Approximate values: calculated results with some random noise added.

The approximate r2SCAN+rVV10 value of the work per unit area to separate the interface into two free surfaces for cubic TmMg(100) on top of tetragonal Nd2O2Te(102) (remark: this method failed a lab check: work of separation) is about 1.4 J m⁻².
Property: energy barrier for three-dimensional migration; system: interstitial tin diffusion in zinc(II) selenide (ZnSe) (#216, zinc-blende, neutral); approximate DFT (r2SCAN) value: about 0.01 eV.
Note on Mn on Ga's site next to a vacancy of Ga in wurtzite GaN (P63mc): (2−/1−) defect level below the bottom of the conduction band with approximate hybrid DFT (HSE06) is 0.88 eV.
Approximate hybrid DFT (HSE06) predicts the (4+/6+) defect level above the top of the valence band for a carbon atom occupying an oxygen lattice site in hafnium zirconate (HfZrO4) (#7, ordered alloy phase) (remark: the host may rearrange around C_O(+6); C_O(+6) may not be converged; the host may rearrange around C_O(+4)) to be about 2.1 eV.
With approximate hybrid DFT (HSE06), the (1−/1+) defect level above the top of the valence band for a hydrogen interstitial in baddeleyite (zirconium oxide) is 3.82 eV.
Our approximate hybrid DFT (HSE06) estimate of the (0/1+) defect level below the bottom of the conduction band for a boron atom occupying a gallium lattice site next to a cadmium atom occupying a gallium lattice site in α-gallium(III) nitride is about 3.05 eV.
Density functional theory with approximate DFT (r2SCAN) puts the metastable (4+/5+) defect level above the top of the valence band for F on O's site next to N on O's site in ZrSiO4 (I41/amd) (remark: F_O–N_O(+5) may not be converged; the host may rearrange around F_O–N_O(+5)) at about 0.3 eV.
For reference, the approximate DFT (r2SCAN) pairing energy for (Ge_Ga-Zn_Ga) (q = 0) from Ge_Ga (q = +1) + Zn_Ga (q = -1) (positive means attraction) for a germanium atom occupying a gallium lattice site next to a zinc atom occupying a gallium lattice site in alpha-gallium(III) nitride is about 0.5 eV.
As for Ga substituting for Si in atomic plane 3 of the interface between amorphous Ti0.33(Si,Ge)0.67 and Si0.5Ge0.5 (site 2, coordinated by 1 Ge and 3 Si, sample 4), the segregation energy ΔE_seg vs. bulk with approximate HSE06 (VASP, unrelaxed) comes out at -0.6 eV.
The approximate r2SCAN+rVV10 with HSE06 band edges valence band lineup (SnSe measured from ScAlN2) for SnSe(010) (Cmcm)/orthorhombic ScAlN2(010) [wurtzite (10-10)] is 1.48 eV.
The segregation energy ΔE_seg vs. bulk for sample 2 of the contact of amorphous Co0.50Si0.50 on silicon with Si replaced by Sn at plane 3, site 3 (4 Si neighbours), according to approximate r2SCAN (VASP, relaxed, force limit: 0.01), is about 0.04 eV.
This section concerns a beryllium atom occupying a gallium lattice site next to a zinc atom occupying a gallium lattice site in CuAu-I ordered InGaAs2 (ordered alloy phase), whose pairing energy for neutral pair from neutral constituents (positive means attraction) in approximate hybrid DFT (HSE06) is about -0.4 eV.
If approximate r2SCAN+rVV10 with HSE06 band edges is used for P21/m NbSe3(001) on R3m GeTe(11-20) (remark: this method failed a lab check: a barrier's change between two metals on one substrate), the resulting EF − Ev at the interface is about 0.0 eV.
Approximate hybrid DFT (HSE06) predicts the metastable (1+/2+) defect level above the top of the valence band for a silicon atom occupying a gallium lattice site next to a tellurium atom occupying a phosphorus lattice site in cubic gallium(III) phosphide to be about 1.80 eV.
